Machine-learning estimates for possibly hypothetical materials (not calculations):

1. monoclinic bismuth vanadate (010)/CaFe2O4-type strontium yttrium oxide (100): ML-r²SCAN+rVV10 with HSE06 band edges valence offset (film less substrate) -0.59 eV
2. triclinic O7 Sb1 Y3 (P-1, no. 2), (-2 4 1) facet: ML-r²SCAN ionization energy 6.35 eV
3. a-HfO2 with an AgCd overlayer, with 7 interfacial O atoms per nm²: ML-r²SCAN (remark: a learned potential made the glass; this method failed a lab check) effective work function 5.33 eV
4. triclinic F2 Ge2 Se7 Zr2 (P-1, no. 2): ML-r²SCAN electronic permittivity by r2SCAN 6.53
5. RaNb2O6 (C2221), temperature: 300: ML-r²SCAN mean lattice thermal conductivity with one isotope of each element at 300 K by the Boltzmann equation in r2SCAN 1.82 W/(m K)
6. a-HfO2 with a crystalline PdW overlayer, with 2 interfacial O atoms per nm²: ML-r²SCAN (remark: a learned potential made the glass; this method failed a lab check) effective work function 4.49 eV
7. monoclinic O6 Pb3 Se1 (P21/m, no. 11): ML-HSE predicted band gap 3.55 eV
8. amorphous As92Mg8 oxynitride with 14% N: ML-r²SCAN (remark: a learned potential made the glass) formation energy -1.66 eV/atom
9. monoclinic Ca3 Co1 Li1 O6 Si1 (C2/c, no. 15): ML-r²SCAN+U bulk modulus 110 GPa
10. Ge/Si0.125Ge0.875 on Si(110): ML-HSE06 with spin–orbit coupling (remark: this method failed a lab check) hole barrier from the first layer into the second 0.15 eV
11. amorphous tin zirconium oxide (Zr/(Sn+Zr) = 0.47): ML-r²SCAN+rVV10 (remark: a learned potential made the glass) Young's modulus 132 GPa
12. Zn6Ni23FeO30 (Cm): ML-r²SCAN+U shear modulus 92 GPa
13. cubic elemental tantalum (Im-3m, no. 229), dilute Sb dopant: ML-r²SCAN heat of solution from its element -0.46 eV
14. monoclinic holmium orthotantalate (P2/c, no. 13), V(Ta): ML-r²SCAN with HSE06 band edges (remark: further charges may be stable; 4f levels left out) transition level above valence band (0/-1) 2.16 eV
15. cubic indium antimonide (110) on top of cubic silicon(111), lattice match 2: ML-r²SCAN+rVV10 (remark: this method failed a lab check) work of separation 1.68 J/m²
16. cubic Hf1 N4 V1 Zn3 (P-43m, no. 215): ML-r²SCAN predicted band gap 0.00 eV